crystalline Hf3AlC4/alumina by ML-r2SCAN (remark: a learned potential made the glass; this method failed a lab check) => effective metal work function 3.65 eV
Pt3W/silica by ML-r2SCAN (remark: a learned potential made the glass; this method failed a lab check) => effective metal work function 4.86 eV
Co3Ag/hafnium oxide by ML-r2SCAN (remark: a learned potential made the glass; this method failed a lab check) => effective metal work function 4.06 eV
Co3Au on amorphous Al2O3 by ML-r2SCAN (remark: a learned potential made the glass; this method failed a lab check) => effective metal work function 4.63 eV
crystalline MoNbC2/hafnium oxide by ML-r2SCAN (remark: a learned potential made the glass; this method failed a lab check) => effective metal work function 4.27 eV
Tl3Ca/hafnium oxide by ML-r2SCAN (remark: a learned potential made the glass; this method failed a lab check) => effective metal work function 3.38 eV
crystalline W3YN4 on amorphous ZrO2 by ML-r2SCAN (remark: a learned potential made the glass; this method failed a lab check) => effective metal work function 3.80 eV
Co3Ta on amorphous SiO2 by ML-r2SCAN (remark: a learned potential made the glass; this method failed a lab check) => effective metal work function 4.19 eV
Mn3Pd/alumina, interfacial oxygen 7 nm⁻² by ML-r2SCAN (remark: a learned potential made the glass; this method failed a lab check) => effective metal work function 5.54 eV
CoRe/zirconia, interfacial oxygen 2 nm⁻² by ML-r2SCAN (remark: a learned potential made the glass; this method failed a lab check) => effective metal work function 4.49 eV
Sn3Cd/zirconia by ML-r2SCAN (remark: a learned potential made the glass; this method failed a lab check) => effective metal work function 4.17 eV
Lu3V on amorphous SiO2 by ML-r2SCAN (remark: a learned potential made the glass; this method failed a lab check) => effective metal work function 3.28 eV
Pt3Pb/zirconia by ML-r2SCAN (remark: a learned potential made the glass; this method failed a lab check) => effective metal work function 4.68 eV
Sc3Pt/alumina by ML-r2SCAN (remark: a learned potential made the glass; this method failed a lab check) => effective metal work function 3.44 eV
crystalline MoZrN2 on amorphous Al2O3 with 2 O/nm² between them by ML-r2SCAN (remark: a learned potential made the glass; this method failed a lab check) => effective metal work function 4.40 eV
largely disordered Sc3Ca/zirconia by ML-r2SCAN (remark: a learned potential made the glass; this method failed a lab check) => effective metal work function 3.46 eV
TaTi/alumina, interfacial oxygen 2 nm⁻² by ML-r2SCAN (remark: a learned potential made the glass; this method failed a lab check) => effective metal work function 3.82 eV
Mg3W on amorphous ZrO2 by ML-r2SCAN (remark: a learned potential made the glass; this method failed a lab check) => effective metal work function 3.54 eV
crystalline WZr/zirconia by ML-r2SCAN (remark: a learned potential made the glass; this method failed a lab check) => effective metal work function 3.65 eV
Ca3Hf/zirconia by ML-r2SCAN (remark: a learned potential made the glass; this method failed a lab check) => effective metal work function 3.55 eV
crystalline Nb3Hf on amorphous Al2O3 by ML-r2SCAN (remark: a learned potential made the glass; this method failed a lab check) => effective metal work function 3.80 eV
crystalline Mo3ZrCr4 on amorphous HfO2 with 7 O/nm² between them by ML-r2SCAN (remark: a learned potential made the glass; this method failed a lab check) => effective metal work function 4.11 eV
LaNb/hafnium oxide by ML-r2SCAN (remark: a learned potential made the glass; this method failed a lab check) => effective metal work function 3.30 eV
BiPb on amorphous ZrO2 by ML-r2SCAN (remark: a learned potential made the glass; this method failed a lab check) => effective metal work function 4.23 eV